A machine-learned model estimated all of the following values to approximate the stated functional; they are not calculations or measurements. Some random noise has been added.

Q: What is the surrogate HSE06 complex binding energy (neutral defects, positive means attraction) for a defect pair of vanadium incorporated on the Zr sublattice and a Si vacancy in zircon (ZrSiO<sub>4</sub>)? A: 5.3 eV.
System: a nearest-neighbor Hf_i–Cr_Si pair in silicon; functional: surrogate HSE06; pairing energy (neutral defects, energy released on pairing): 2.0 eV.
Modelling the (Fe(Ge) + Cd(Si)) complex in zinc blende Si0.5Ge0.5 (an ordered alloy) with surrogate HSE06, one finds that the binding energy of the complex (energy cost of separating the pair) for neutral pair from neutral constituents is about 0.1 eV.
Applied to the Si_Zn–V_O center in wurtzite ZnO (P6_3mc, No. 186), surrogate HSE06 gives the complex binding energy (neutral pair from neutral constituents, energy released on pairing) as -0.6 eV.
Our surrogate HSE06 estimate of the E_bind for neutral defects (positive means attraction) for the As–Sc complex (As(O)–Scᵢ) in wurtzite BeO (P6₃mc, no. 186) is 5.6 eV.
Surrogate HSE06 puts the binding energy (positive if bound) for neutral defects for Cl on O's site next to interstitial Pt in MgO (Fm-3m) at about 1.0 eV.
In this work, the segregation energy for Zn at an interstitial site at the interface between Hf5Ge3 and Si (111) (remark: an idealized interface) at the surrogate r2SCAN level is -2.05 eV.
Checked the surrogate r2SCAN segregation energy (energy change on moving the dopant from inside the semiconductor to its most stable interface site) for Au at an interstitial site located at the Si (110)/Ca boundary (remark: an idealized interface) and got -3.6 eV.
